Neural-network predictions (not calculations)

According to ML-r2SCAN, Sr8V6O19 (space group Amm2) has a binding energy per atom relative to free atoms (SOC included) of 5.9 eV per atom.
At the ML-r2SCAN level, Ra3CaSn2O6 (space group P-3m1) shows a binding energy per atom relative to free atoms (SOC included) of 4.9 eV per atom.
According to ML-r²SCAN+rVV10, Ti11H8IN3O (space group P-1) has a binding energy per atom relative to free atoms (SOC included) of 4.9 eV per atom.
According to ML-r2SCAN, La2MnNi3Sb4 (space group P-4m2) has a binding energy per atom relative to free atoms (SOC included) of 4.2 eV per atom.
According to ML-r2SCAN, Y2Pt3Pd2B4 (space group Fmmm) has a binding energy per atom relative to free atoms (SOC included) of 5.9 eV per atom.
At the ML-r2SCAN level, Hf3Pd4 (space group I4/mmm) shows a binding energy per atom relative to free atoms (SOC included) of 5.7 eV per atom.
According to ML-r²SCAN+rVV10, LaMgSb (space group P63/mmc) has a binding energy per atom relative to free atoms (SOC included) of 3.8 eV per atom.
According to ML-r²SCAN+rVV10, Tl3LaSb2S6 (space group C2/m) has a binding energy per atom relative to free atoms (SOC included) of 3.6 eV per atom.
At the ML-r2SCAN level, Ca4Sn4O11 (space group P1) shows a binding energy per atom relative to free atoms (SOC included) of 5.1 eV per atom.
According to ML-r2SCAN, Ba2Al3Sn2 (space group R-3m) has a binding energy per atom relative to free atoms (SOC included) of 3.4 eV per atom.
At the ML-r2SCAN level, BaCo2Mn2 (space group P4/m) shows a binding energy per atom relative to free atoms (SOC included) of 3.4 eV per atom.
According to ML-r2SCAN, SrNa4N (space group F-43m) has a binding energy per atom relative to free atoms (SOC included) of 1.9 eV per atom.
According to ML-r²SCAN+rVV10, NaReCl6 (space group C2/m) has a binding energy per atom relative to free atoms (SOC included) of 3.2 eV per atom.
At the ML-r2SCAN level, Pd8Cu (space group I4/mmm) shows a binding energy per atom relative to free atoms (SOC included) of 4.2 eV per atom.
At the ML-r²SCAN+rVV10 level, La5NiV2 (space group P4/mbm) shows a binding energy per atom relative to free atoms (SOC included) of 4.3 eV per atom.
According to ML-r2SCAN, Y2Zn3Hg3Pd5 (space group P63/mmc) has a binding energy per atom relative to free atoms (SOC included) of 3.2 eV per atom.